According to ML-r2SCAN, Cu<sub>12</sub>Cr<sub>3</sub>V in C2/c has a K<sub>0</sub> of 145 GPa.
At the ML-r²SCAN+rVV10 level, a (001)-oriented surface of HfS<sub>2</sub>I<sub>2</sub> in C2/m shows an E<sub>vac</sub> − E<sub>VBM</sub> of 6.0 eV.
At the ML-r²SCAN, quasi-harmonic to first order level, Li4Ba3Ge2N6 in C2/m shows a direction-averaged linear expansion coefficient α<sub>L</sub>(300 K) computed with the r2SCAN functional of 15 ppm/°C.
According to ML-r2SCAN, Ru<sub>2</sub>Ca<sub>3</sub>O<sub>9</sub> in R-3m has a shear modulus G of 44 GPa.